Task: estimate the ML-r2SCAN result for triclinic BeY2O4 (No. 2).
Answer: r2SCAN high-frequency relative permittivity 3.77

Task: estimate the ML-r2SCAN result for SrCd2Sb2 (P-3m1).
Answer: elastic shear modulus 21.2 GPa

Task: estimate the ML-r²SCAN+rVV10 result for tetragonal In4SiSb2Te (No. 121).
Answer: isotopically pure average lattice thermal conductivity at 300 K (r2SCAN, BTE) 6.3 W m-1 K-1

Task: estimate the ML-r2SCAN result for a single germanium impurity atom in hexagonal Hf (No. 194).
Answer: dissolution energy from the elemental solute -0.63 eV

Task: estimate the ML-HSE06 without spin-orbit coupling, over all directions result for orthorhombic Ba2V2O7 (No. 63) (carriers: electrons).
Answer: average electron effective mass 3.9 m₀

Q: What does ML-r²SCAN+rVV10 give for monoclinic Na2Si4O9 (No. 14)?
A: The average electron effective mass is 0.52 m₀.

Q: What does ML-r2SCAN give for a neutral Se monovacancy in monoclinic La2GeSe (No. 15) (Se-rich)?
A: The defect formation energy is 5.02 eV.

Q: What does ML-r²SCAN+rVV10 give for an In(101) coating on fluorite-type NiSi2(110) (remark: this method failed a lab check)?
A: The reversible work per unit area to separate the interface into two free surfaces is 1.38 J m-2.